Machine-learning estimates, not calculations

- Pm-3m HfRu(110)/P-6m2 molybdenum phosphide (10-10) interface: ML-predicted r2SCAN+rVV10 interface separation energy 4.16 J/m2